Surrogate-model predictions

Calculations on a pair made of an As dopant on a N site and a P dopant on a Ga site (As(N)–P(Ga)) in GaN with ML-HSE06 yield an Eb for EF at the VBM (positive means attraction) of 0.06 eV. With ML-predicted HSE06, we obtain for O on C's site next to interstitial Fe in C (Fd-3m) an Eb for O(C) (q = -1) + Feᵢ (q = 0) ⇌ (O(C)-Feᵢ) (q = -1) (positive means attraction) of 4.92 eV. With estimated HSE06, we obtain for Al on Zn's site next to interstitial Cu in wurtzite ZnO (P63mc) an Eb for Al(Zn) (q = +1) + Cuᵢ (q = +2) ⇌ (Al(Zn)-Cuᵢ) (q = +3) (positive means attraction) of -1.14 eV. Calculations on a pair made of a Ge dopant on a Sn site and an In dopant on a Sn site (Ge(Sn)–In(Sn)) in α-SnO with ML-predicted HSE06 yield an Eb for Ge(Sn) (q = 0) + In(Sn) (q = -1) + h⁺ ⇌ (Ge(Sn)-In(Sn)) (q = 0) (positive means attraction) of 0.09 eV. Calculations on a pair made of an Al dopant on a Si site and an Y dopant on a Si site (Al(Si)–Y(Si)) in sinoite (Si₂N₂O) with ML-HSE06 yield an Eb for Al(Si) (q = -1) + Y(Si) (q = -1) ⇌ (Al(Si)-Y(Si)) (q = -2) (positive means attraction) of -0.77 eV. Calculations on a pair made of a Bi dopant on a C site and a Si vacancy defect (Bi(C)–Vac(Si)) in 4H-SiC with surrogate HSE06 yield an Eb for EF at midgap (positive means attraction) of 4.78 eV. With estimated HSE06, we obtain for Sb on Ga's site next to Sn on Zn's site in InGaZnO4 (P2/m) (an ordered alloy) an Eb for Sb(Ga) (q = +2) + Sn(Zn) (q = +1) + e⁻ ⇌ (Sb(Ga)-Sn(Zn)) (q = +2) (positive means attraction) of -0.34 eV. With estimated HSE06, we obtain for a pair made of a Mn dopant on a Hf site and a Si dopant on a Hf site (Mn(Hf)–Si(Hf)) in polar orthorhombic HfO₂ (Pca2₁) an Eb for Mn(Hf) (q = -3) + Si(Hf) (q = -2) ⇌ (Mn(Hf)-Si(Hf)) (q = -5) (positive means attraction) of -0.43 eV. With ML-predicted HSE06, we obtain for a pair made of a Fe dopant on a Si site and a Sc dopant on a Si site (Fe(Si)–Sc(Si)) in alpha-quartz SiO₂ (P3₂21) an Eb for Fe(Si) (q = 0) + Sc(Si) (q = 0) ⇌ (Fe(Si)-Sc(Si)) (q = 0) (positive means attraction) of 1.08 eV. With ML-predicted HSE06, we obtain for a pair made of a Mg dopant on a Cu site and a P dopant on a Cu site (Mg(Cu)–P(Cu)) in cubic Cu₂O (Pn-3m) an Eb for Mg(Cu) (q = +1) + P(Cu) (q = 0) ⇌ (Mg(Cu)-P(Cu)) (q = +1) (positive means attraction) of 0.65 eV. Calculations on a pair made of a Mo dopant on a Sc site and a S dopant on an O site (Mo(Sc)–S(O)) in bixbyite Sc₂O₃ with estimated HSE06 yield an Eb for Mo(Sc) (q = 0) + S(O) (q = 0) ⇌ (Mo(Sc)-S(O)) (q = 0) (positive means attraction) of 0.76 eV. Calculations on a pair made of a C dopant on an O site and a F interstitial (C(O)–Fᵢ) in monoclinic ordered Hf₀.₅Zr₀.₅O₂ (Pc) (alloy with ordered site occupancy) with surrogate HSE06 yield an Eb for C(O) (q = +2) + Fᵢ (q = -1) ⇌ (C(O)-Fᵢ) (q = +1) (positive means attraction) of 1.69 eV. With estimated HSE06, we obtain for As on N's site next to P on N's site in wurtzite AlN (P63mc) an Eb for neutral defects (positive means attraction) of 0 eV. Calculations on a pair made of a P dopant on an As site and a Zn dopant on a Ga site (P(As)–Zn(Ga)) in CuAu-I ordered In₀.₅Ga₀.₅As (P-4m2) (alloy with ordered site occupancy) with ML-HSE06 yield an Eb for neutral defects (positive means attraction) of 0.03 eV. With ML-estimated HSE06, we obtain for a pair made of S at a substitutional site and a Cu interstitial (S(Si)–Cuᵢ) in Si an Eb for neutral defects (positive means attraction) of 1.14 eV. With ML-HSE06, we obtain for Ca on Al's site next to Zn on Al's site in α-Al2O3 (R-3c) an Eb for EF at the CBM (positive means attraction) of -0.44 eV. Calculations on a pair made of a Cu dopant on a Ga site and a K interstitial (Cu(Ga)–Kᵢ) in GaAs with ML-estimated HSE06 yield an Eb for Cu(Ga) (q = -2) + Kᵢ (q = +1) ⇌ (Cu(Ga)-Kᵢ) (q = -1) (positive means attraction) of 0.85 eV. With estimated HSE06, we obtain for a vacancy of Zn next to interstitial O in ZnTe (F-43m) an Eb for neutral defects (positive means attraction) of 0.75 eV. With ML-predicted HSE06, we obtain for a pair made of a C dopant on a Zr site and a Sr dopant on a Zr site (C(Zr)–Sr(Zr)) in monoclinic ZrO₂ (P2₁/c) an Eb for C(Zr) (q = 0) + Sr(Zr) (q = -2) ⇌ (C(Zr)-Sr(Zr)) (q = -2) (positive means attraction) of 1.11 eV. With surrogate HSE06, we obtain for a pair made of an As dopant on an In site and an O self-interstitial (As(In)–Oᵢ) in c-In₂O₃ an Eb for EF at midgap (positive means attraction) of 0.59 eV. With ML-HSE06, we obtain for Si on N's site next to Te on N's site in β-Si3N4 (P63/m) an Eb for EF at the CBM (positive means attraction) of 0.51 eV. With ML-HSE06, we obtain for a pair made of a C dopant on a B site and a Mg dopant on a B site (C(B)–Mg(B)) in zinc-blende BN an Eb for neutral defects (positive means attraction) of 5.8 eV. Calculations on a pair made of a Ba dopant on a Be site and a W dopant on a Be site (Ba(Be)–W(Be)) in wurtzite BeO (P6₃mc) with surrogate HSE06 yield an Eb for neutral defects (positive means attraction) of 0.42 eV. Calculations on a pair made of an As dopant on a Ge site and a Ta dopant on a Ge site (As(Ge)–Ta(Ge)) in rutile GeO₂ (P4₂/mnm) with ML-estimated HSE06 yield an Eb for As(Ge) (q = -1) + Ta(Ge) (q = +1) ⇌ (As(Ge)-Ta(Ge)) (q = 0) (positive means attraction) of 0.96 eV. Calculations on a pair made of a Na dopant on a Si site and a N interstitial (Na(Si)–Nᵢ) in tetragonal HfSiO₄ (I4₁/amd) with estimated HSE06 yield an Eb for Na(Si) (q = -3) + Nᵢ (q = +1) ⇌ (Na(Si)-Nᵢ) (q = -2) (positive means attraction) of 2.59 eV. With ML-estimated HSE06, we obtain for a pair made of an O dopant on a Ge site and a Zn dopant on a Si site (O(Ge)–Zn(Si)) in zinc-blende Si₀.₅Ge₀.₅ (F-43m) (alloy with ordered site occupancy) an Eb for O(Ge) (q = 0) + Zn(Si) (q = -2) ⇌ (O(Ge)-Zn(Si)) (q = -2) (positive means attraction) of 1.16 eV. Calculations on Lu on Ga's site next to interstitial H in zinc-blende GaP (F-43m) with ML-predicted HSE06 yield an Eb for neutral defects (positive means attraction) of 0.25 eV. With ML-estimated HSE06, we obtain for a pair made of a Sc dopant on an Al site and a Sr dopant on an Al site (Sc(Al)–Sr(Al)) in rhombohedral LaAlO₃ an Eb for Sc(Al) (q = 0) + Sr(Al) (q = +2) ⇌ (Sc(Al)-Sr(Al)) (q = +2) (positive means attraction) of 0.07 eV. With ML-estimated HSE06, we obtain for a pair made of a S dopant on a P site and a Sb dopant on an In site (S(P)–Sb(In)) in InP an Eb for S(P) (q = +1) + Sb(In) (q = +1) + 2 e⁻ ⇌ (S(P)-Sb(In)) (q = 0) (positive means attraction) of 0.24 eV. With surrogate HSE06, we obtain for a pair made of N at a substitutional site and Zn at a substitutional site (N(Ge)–Zn(Ge)) in Ge an Eb for N(Ge) (q = +1) + Zn(Ge) (q = -2) ⇌ (N(Ge)-Zn(Ge)) (q = -1) (positive means attraction) of 1.41 eV. With ML-estimated HSE06, we obtain for a pair made of a Sc dopant on a Mg site and a H interstitial (Sc(Mg)–Hᵢ) in MgO an Eb for Sc(Mg) (q = +1) + Hᵢ (q = +1) ⇌ (Sc(Mg)-Hᵢ) (q = +2) (positive means attraction) of -0.45 eV. With ML-estimated HSE06, we obtain for interstitial H next to interstitial Ni in zinc-blende AlAs (F-43m) an Eb for Hᵢ (q = -1) + Niᵢ (q = +1) ⇌ (Hᵢ-Niᵢ) (q = 0) (positive means attraction) of 0.98 eV.